Neural-network predictions for materials that may not exist (not calculations).

H6 K1 Na1 Pu1 (C2/c) was studied in ML-DFT-r2SCAN, where its modulus of rigidity (G) equals 16.2 GPa. Mo5Tc24 (I-43m) was studied in ML-DFT-r2SCAN, where its modulus of rigidity (G) equals 75 GPa. Within ML-DFT-r2SCAN, Ir5 Zn1 Zr4 (P4/mmm) is found to have a modulus of rigidity (G) of 58 GPa. Hf5 Sc2 Te9 Y1 (Pm) was studied in ML-DFT-r2SCAN, where its modulus of rigidity (G) equals 40.3 GPa. Mg3Cr2F12 (P-421m) was studied in ML-DFT-r2SCAN, where its modulus of rigidity (G) equals 45.3 GPa. Al2 As4 Ge1 Mg1 (P-42m) was studied in ML-r²SCAN+rVV10, where its modulus of rigidity (G) equals 34.7 GPa. Li6 O7 Ti2 (C2/c) was studied in ML-DFT-r2SCAN, where its modulus of rigidity (G) equals 79 GPa. Ca3 Ga2 Hf4 Ir6 Zn3 (P-3m1) was studied in ML-DFT-r2SCAN, where its modulus of rigidity (G) equals 33.7 GPa. Within ML-DFT-r2SCAN, Cu1 Ge2 Rh1 Sr1 (I-4m2) is found to have a modulus of rigidity (G) of 35.9 GPa. Within ML-DFT-r2SCAN, O5 Tc1 Y2 (I4/m) is found to have a modulus of rigidity (G) of 71 GPa. Ge6 Ti5 Zr1 (C2/m) was studied in ML-DFT-r2SCAN, where its modulus of rigidity (G) equals 65 GPa. Within ML-DFT-r2SCAN, Pd2 Pt2 V1 W2 Zn1 (P4mm) is found to have a modulus of rigidity (G) of 100 GPa. Within ML-r²SCAN+rVV10, Al5Sb3Se3 (P-1) is found to have a modulus of rigidity (G) of 21.8 GPa. Within ML-DFT-PBEsol, Hf4ZnPN2 (P-6m2) is found to have a modulus of rigidity (G) of 103 GPa. Within ML-DFT-r2SCAN, Mg2 Pd5 Sb1 (Pbam) is found to have a modulus of rigidity (G) of 37.7 GPa. Within ML-DFT-r2SCAN, Al3 Cr4 Si1 (P-1) is found to have a modulus of rigidity (G) of 78 GPa.